* (24-1)-oriented Zr₂Hf₂N₃ surface (C2/c): ML-r²SCAN work function φ 2.82 eV
* Y₃W (Pm-3m): ML-r²SCAN ρ(300 K) 70 μΩ-cm
* Rb4Pd2BiTe (P-1): ML-r²SCAN+rVV10 CBM effective mass 0.85 m_e
* Al₃Sc(111) deposited on Hf-terminated SrHfO₃(101) (orthorhombic perovskite type): ML-r²SCAN+rVV10 with HSE06 band edges barrier height ΦBn 2.01 eV
* BiMgTiAs₃O₁₂ (R3c): ML-r²SCAN bulk elastic modulus 103 GPa
* (010)-oriented MnSc₈MgK₁₀S₂₀ surface (P2): ML-r²SCAN γ_surf 0.38 J/m^2
* (100)-oriented In₇Au₄Ca₃ surface (C2/m): an ML model of the study of adsorption in HSE06 (starting from r²SCAN's structures) OH adsorption energy (HSE06) -1.27 eV
* Pd₈CoFeSc (P2₁/m): ML-r²SCAN bulk elastic modulus 171 GPa
* Tl in Pt at 800 K: ML-r²SCAN free energy of grain boundary segregation -0.42 eV
* Nb₂Zr₅HfB₉ (P-4m2): ML-PBEsol ρ(300 K) 15.4 μΩ-cm
* ScY in contact with SiO₂: ML-r²SCAN (remark: a learned potential made the glass) work per unit area to separate the interface without relaxation 3.86 J/m^2
* Sm₂Ca₆NO (Fm-3m): ML-r²SCAN formation energy from the elements -0.91 eV/atom
* BiNi₃Rb₂Se₆ (P-31m): ML-r²SCAN formation energy from the elements -0.64 eV/atom
* TiAs2TeSe5 (Cc): ML-r²SCANh formation energy from the elements -0.46 eV/atom
* PdCuTe₃ (R-3m): ML-PBEsol ρ(300 K) 31.9 μΩ-cm
* Pt₇Cu/GaN(000-1) interface: ML-r²SCAN with HSE06 band edges (remark: this method failed a lab check) barrier height ΦBn 1.20 eV